Rough figures, taken from calculations and perturbed at random.

Modelling the Sc_Zr–N_O complex in m-ZrO2 with approximate r2SCAN meta-GGA, one finds that the E(d = 4.05 Å) − E(nearest pair) for q = -2 (lowest found) is about -0.10 eV.
The short answer is that the approximate HSE06 + SOC segregation energy with respect to a bulk site for Ga substituting for Si in the film (site 10, 5 Ti and 3 Si neighbors) of the amorphous Ti0.50Si0.50/Si contact (wide sample 6) is -1.01 eV.
For the (3-/2-) level relative to the valence band maximum of the H_i–N_B complex in hexagonal BN (remark: some electrons of N_B–H_i(-3) may be the host's own; N_B–H_i(-3) may not be converged), approximate PBE0 yields about 5.49 eV.
For a system consisting of interstitial Br diffusion in cuprite Cu2O (singly negative) (remark: The lowest form's or the saddle's largest moves, in the smaller cell and then in HSE06, add up to over 0.8 Å, so HSE06's value is less sure), the approximate r2SCAN meta-GGA migration barrier for 3D diffusion is about 0.31 eV.
